Properties predicted by machine learning for possibly hypothetical materials (not first-principles results)

With ML-r²SCAN+rVV10, we obtain for amorphous Bi₆₀Ge₂₁As₁₉ (at.%) (remark: a learned potential made the glass) an energy of formation of 0.09 eV/atom.
With ML-r2SCAN meta-GGA, we obtain for amorphous Ni₇₀Zr₃₀ (remark: a learned potential made the glass) an energy of formation of -0.32 eV/atom.
With ML-r²SCAN+rVV10, we obtain for amorphous Si₆₈C₃₂ (ρ = 2.301 g/cm³) (remark: a learned potential made the glass) an energy of formation of 0.33 eV/atom.
With ML-r²SCAN+rVV10, we obtain for amorphous Zr₀.₇₅La₀.₁₄Ba₀.₁₁O₀.₈₇N₀.₆₃ (remark: a learned potential made the glass) an energy of formation of -2.76 eV/atom.
With ML-r²SCAN+rVV10, we obtain for amorphous Si54Al46 oxynitride with 22% N (remark: a learned potential made the glass) an energy of formation of -2.59 eV/atom.
With ML-r²SCAN+rVV10, we obtain for amorphous Zr55Pb20H25 at 3.036 g/cm³ (remark: a learned potential made the glass) an energy of formation of -0.11 eV/atom.
With ML-r²SCAN+rVV10, we obtain for amorphous (SnO₂)₀.₆₁₄(Al₂O₃)₀.₁₆₃(SiO₂)₀.₁₈₁(B₂O₃)₀.₀₄₂ (remark: a learned potential made the glass) an energy of formation of -2.30 eV/atom.
With ML-r²SCAN+rVV10, we obtain for amorphous (Al₂O₃)₀.₅₁₅(SrO)₀.₁₉₇(HfO₂)₀.₁₆₇(TiO₂)₀.₁₂₁ (remark: a learned potential made the glass) an energy of formation of -3.33 eV/atom.
With ML-r²SCAN+rVV10, we obtain for amorphous C65H22Si13 at 1.787 g/cm³ (remark: a learned potential made the glass) an energy of formation of 0.33 eV/atom.
With ML-r²SCAN+rVV10, we obtain for amorphous GeO₂–SiO₂–ZrO₂ (36 mol% GeO₂, 36 mol% SiO₂, 28 mol% ZrO₂) (remark: a learned potential made the glass) an energy of formation of -2.67 eV/atom.
Calculations on amorphous (GeO₂)₀.₄₁₉(TiO₂)₀.₃₄₉(Ta₂O₅)₀.₁₆₃(SnO₂)₀.₀₇ with ML-r²SCAN+rVV10 (remark: a learned potential made the glass) yield an energy of formation of -2.56 eV/atom.
With ML-r²SCAN+rVV10, we obtain for amorphous H₅₅Si₄₅ (ρ = 1.706 g/cm³) (remark: a learned potential made the glass) an energy of formation of 0.13 eV/atom.
With ML-r2SCAN meta-GGA, we obtain for amorphous Co₉₁Zr₅B₄ (at.%) (remark: a learned potential made the glass) an energy of formation of 0.07 eV/atom.
Calculations on amorphous La83Si17 oxide with ML-r²SCAN+rVV10 (remark: a learned potential made the glass) yield an energy of formation of -3.62 eV/atom.
With ML-r²SCAN+rVV10, we obtain for amorphous (La₂O₃)₀.₈₉(Nb₂O₅)₀.₁₁ (remark: a learned potential made the glass) an energy of formation of -3.62 eV/atom.
With ML-r²SCAN+rVV10, we obtain for amorphous Y55Si45 oxide (remark: a learned potential made the glass) an energy of formation of -3.49 eV/atom.